Surrogate-model predictions

compound, system, functional, remark, transition level above valence band (+3/+2) [eV]
m-HfO2, Ta occupying one Hf site directly beside Re on the Hf sublattice, ML-HSE06, shallow levels aren't counted, 2.35